Estimates, from a fitted model

# ML-estimated Vickers hardness H_V [GPa]; ML-estimated shear modulus μ [GPa]; ML-estimated θ_D [K]; ML-estimated melting temperature T_m [K]; ML-estimated thermal conductivity [W/(m K)]
V3.64Ge0.36 | 7.0 73 464 1900 11.4
GdNb0.01Ta0.99O4 | 5.8 75 414 2200 3.67
Ru0.89Os0.08Ir0.0288Pt0.0012As2 | 9.9 107 444 1500 10.4
B3Mo | 25.0 216 879 2500 61
orthorhombic Zr2TaC4 [No. 72] | 22.4 159 588 3000 18.8
CeMn6Co6 | 6.9 70 376 1500 10.0
Rb2Zr2O5 | 6.1 41.9 366 1900 2.41
Er2CdSi2 | 5.7 61 332 1800 16.5
CaCu3Ti3.94Zr0.06O12 | 10.5 109 635 1800 3.08
CeC0.75N0.25 | 7.8 47.3 304 2100 5.6
cubic Sr0.94La0.06 [No. 229] | 0.404 5.9 141 970 13.5
Pt0.48Rh0.52 | 0.77 115 360 2100 113
Cr2IrYb2 | 2.99 39.0 221 1500 3.14
Ca4Cs7Ti45 | 2.48 21.2 242 1400 4.94
Zr2.25Ni2Sn0.75 | 10.6 61 337 1700 11.0
Fe0.4Ni4Rh0.6 | 1.59 84 429 1600 57
Ti2Al0.8Sn0.2N | 3.94 108 626 2100 16.9
trigonal Tl2SnP0.05As1.95S6 [No. 147] | 0.436 12.8 177 730 0.67
Mn3Os | 6.5 100 399 1800 14.6
IrSbS4 | 3.13 30.7 246 1200 7.9
Ce2Al2O5S2 | 8.8 65 456 2000 4.48
OsC | 20.0 200 460 2400 78
La0.58Ho2.42NbO7 | 8.6 77 435 2300 0.89
HfCo2Si2 | 10.6 108 465 2100 39.0